Estimates, from a fitted model

Columns: ML-estimated highest phonon frequency [cm⁻¹]; ML-estimated thermal conductivity [W/mK]; ML-estimated formation enthalpy per atom [eV/atom]; ML-estimated volume per atom V₀ [Å³ per atom]
K2RuCl6, 346, 0.92, -1.48, 25.8
MgGe0.01Si0.99O3, 932, 10.1, -3.20, 9.47
Ba0.05Sr0.95MoO4 (barium strontium molybdenum oxide), 887, 3.42, -2.69, 14.66
Yb6O5 (ytterbium oxide), 313, 2.71, -3.00, 15.39
Mg4Sb2O, 394, 2.28, -1.15, 20.3
Na3AgAs3F19, 736, 1.16, -2.37, 14.19
SrFeCr4O8 (strontium iron chromium oxide), 710, 3.22, -2.39, 11.04
Pd3AsO4F3, 841, 3.95, -1.26, 13.11
CoN2 (cobalt nitride), 1053, 40.2, 0.24, 8.20
AgInCo4S8, 405, 2.65, -0.52, 16.99
K2LiAlH6 (potassium lithium aluminum hydride), 1432, 3.60, -0.34, 12.15
NBr3, 793, 1.33, 0.20, 29.6
Sr2Ru0.35Fe0.65O4 (strontium ruthenium iron oxide), 685, 2.35, -2.54, 13.64
NiSe0.2S1.8, 459, 3.95, -0.42, 15.76
SrBr0.15Cl1.85, 211, 1.34, -2.86, 27.9
Rb2HfW3O12, 986, 1.80, -2.55, 14.94